amorphous Al0.74Si0.18Mg0.08O1.55
functional: ML-HSE06 hybrid DFT
remark: a learned potential made the glass
predicted band gap including tail states: 5.30 eV

Ti8K2Cs3Br18 [Pm]
functional: ML-r2SCAN meta-GGA
incompressibility: 17.5 GPa

interface between Tl and InAlP2 (001)
functional: ML-r2SCAN meta-GGA
interface energy: 0.70 J m⁻²

amorphous Nb0.51W0.42Zr0.07O2.675
functional: ML-r2SCAN with HSE06's shift
remark: a learned potential made the glass; this method failed a lab check
predicted Tauc gap: 4.04 eV

amorphous AlBSiOxNy (Al:B:Si = 56:37:7, O:N = 34:66)
functional: ML-r2SCAN with HSE06's shift
remark: a learned potential made the glass; this method failed a lab check
predicted Tauc gap: 4.56 eV

Mn3CaGe9 [C2/m]
functional: ML-r2SCAN meta-GGA
bare plasma frequency ωpl: 2.28 eV

amorphous As35Sb20Ge45
functional: ML-r2SCAN meta-GGA
remark: a learned potential made the glass
static dielectric constant: 26.3

Cs2CdZn2S4 [C2/m]
functional: ML-r2SCAN meta-GGA
incompressibility: 35.1 GPa